Surrogate-model predictions

compound, method, remark, result
cubic TiC(100) covered by orthorhombic Mo2C(111), ML-r2SCAN+rVV10, -, work of separation (WoS) 3.68 J m-2
cubic Nb(110) covered by hexagonal YGa2(10-11), ML-r2SCAN+rVV10, -, work of separation (WoS) 3.04 J m-2
R-3m KNdTe2(10-14) on 4H SiC(10-10), ML-r2SCAN+rVV10, -, work of separation (WoS) 1.15 J m-2
Zr(0001) on NiSi2(111) (fluorite structure), ML-r2SCAN+rVV10, "this method has passed no lab check, and failed one on pairs that react", interfacial cleavage energy 3.66 J m-2
hexagonal Ba4Ta2O9(10-10) covered by cubic YbPd(110), ML-r2SCAN+rVV10, this method failed a lab check: work of separation, work of separation (WoS) 0.88 J m-2
orthorhombic CuSbS2(001) covered by rhombohedral Ti8C5(01-12), ML-r2SCAN+rVV10, this method failed a lab check: work of separation, work of separation (WoS) 2.95 J m-2
Rh(111) on HfSi(210) (FeB structure), ML-r2SCAN+rVV10, "this method has passed no lab check, and failed one on pairs that react", interfacial cleavage energy 4.6 J m-2
orthorhombic Ti9Se2(010) covered by cubic ScRh3(100), ML-r2SCAN+rVV10, -, work of separation (WoS) 3.99 J m-2
tetragonal SnO(001) covered by orthorhombic Cu3Sn(001), ML-r2SCAN+rVV10, this method failed a lab check: work of separation, work of separation (WoS) 0.44 J m-2
P63/mmc MoTe2(0001) on Fm-3m PbSe(110), ML-r2SCAN+rVV10, -, work of separation (WoS) 0.39 J m-2
cubic Pd(110) covered by trigonal Ta2C(0001), ML-r2SCAN+rVV10, -, work of separation (WoS) 5.4 J m-2
I4/mmm BaO2(001) on R-3 La4Ti3O12(10-14), ML-r2SCAN+rVV10, -, work of separation (WoS) 0.75 J m-2
cubic Na2O(110) covered by hexagonal CuScO2(10-10), ML-r2SCAN+rVV10, -, work of separation (WoS) 1.05 J m-2
orthorhombic Ag2BaSnS4(001) covered by tetragonal Bi2O2Se(101), ML-r2SCAN+rVV10, -, work of separation (WoS) 0.38 J m-2
cubic ZrCoBi(110) covered by rhombohedral Ca2PI(10-14), ML-r2SCAN+rVV10, -, work of separation (WoS) 1 J m-2
cubic BaTe(100) covered by cubic Li(100), ML-r2SCAN+rVV10, this method failed a lab check: work of separation, work of separation (WoS) 0.53 J m-2
rhombohedral CdCN2(01-12) covered by tetragonal Mo3B2(100), ML-r2SCAN+rVV10, this method failed a lab check: work of separation, work of separation (WoS) 1.64 J m-2
hexagonal MoS2(0001) covered by rhombohedral Ni3S2(10-11), ML-r2SCAN+rVV10, this method failed a lab check: work of separation, work of separation (WoS) 0.51 J m-2
cubic Li(111) covered by cubic PrB6(111), ML-r2SCAN+rVV10, -, work of separation (WoS) 1.56 J m-2
I4/mmm MoSi2(110) on I4/mmm TaNi2(110), ML-r2SCAN+rVV10, -, work of separation (WoS) 4.79 J m-2
monoclinic MgMoO4(110) covered by trigonal Ni2In3(10-10), ML-r2SCAN+rVV10, this method failed a lab check: work of separation, work of separation (WoS) 0.64 J m-2
orthorhombic PdSi(101) covered by trigonal ZrTe2(0001), ML-r2SCAN+rVV10, -, work of separation (WoS) 0.83 J m-2
P-6m2 WN(0001) on I-42d SiO2(001), ML-r2SCAN+rVV10, this method failed a lab check: work of separation, work of separation (WoS) 2.33 J m-2
Mo(110) on MgAl2O4(001) (spinel structure), ML-r2SCAN+rVV10, this method failed a lab check: a work of adhesion's change between two substrates, interfacial cleavage energy 1.2 J m-2
Cmcm ScGe(001) on P63/mmc CuS(0001), ML-r2SCAN+rVV10, -, work of separation (WoS) 1.78 J m-2
tetragonal W5Si3(100) covered by cubic MgCu2(100), ML-r2SCAN+rVV10, -, work of separation (WoS) 3.34 J m-2
cubic HoTl(100) covered by hexagonal Nb3Te4(10-10), ML-r2SCAN+rVV10, -, work of separation (WoS) 2.18 J m-2
cubic LaMg3(111) covered by cubic TbHg(110), ML-r2SCAN+rVV10, -, work of separation (WoS) 1.89 J m-2
Rh(001) on KCl(110) (rock salt structure), ML-r2SCAN+rVV10, this method failed a lab check: a work of adhesion's change between two substrates, interfacial cleavage energy 0.7 J m-2
Pm-3m TbMg(100) on Pm-3m FeRh(110), ML-r2SCAN+rVV10, -, work of separation (WoS) 3.03 J m-2
cubic SrSe(100) covered by rhombohedral Zr3O(11-23), ML-r2SCAN+rVV10, this method failed a lab check: work of separation, work of separation (WoS) 1.03 J m-2
tetragonal V3S(110) covered by hexagonal Tm(10-11), ML-r2SCAN+rVV10, -, work of separation (WoS) 2.91 J m-2